Predictions of a model fitted to DFT for possibly hypothetical materials

Calculations on the (10-1) surface of LiSrYSe3 (space group C2/m) with ML-DFT (r2SCAN) yield an IP of 5.11 eV.
With ML-DFT (r2SCAN), we obtain for a-Co83Ta10Ga7 (remark: a learned potential made the glass) an energy of formation from the elements of 0.06 eV/atom.
With ML-DFT (r2SCAN), we obtain for monoclinic ordered In0.5Ga2.5Nb2 (space group C2/m, No. 12) an intraband plasma frequency of 3.01 eV.
With ML-DFT (r2SCAN), we obtain for non-crystalline 81SiO2·10.1P2O5·8.9B2O3 (remark: a learned potential made the glass) a total dielectric constant (electronic + ionic) of 3.90.